# Learned estimates of DFT results for real and hypothetical materials

According to ML-r²SCAN, Y6Zn17GaSnRh9 in P-42m has a cohesive energy (E_coh) of 3.7 eV atom⁻¹.
At the ML-HSE06 with spin–orbit coupling level, GeSn (Sn content 3.125%)/GeSn (Sn content 12.5%), strained to GaAs (001) shows an estimated bandgap of Ge0.875Sn0.125 of 0.30 eV.